Estimates, from a fitted model

For each compound: ML-estimated electrical resistivity [μΩ cm]; ML-estimated bulk modulus [GPa]
HfSnGe12IrRu4: 181, 146
Os3GdC2: 120, 248
Hf0.7Zr0.3B2: 9.1, 248
Ba0.8Pt0.2Co2Al9: 18.7, 89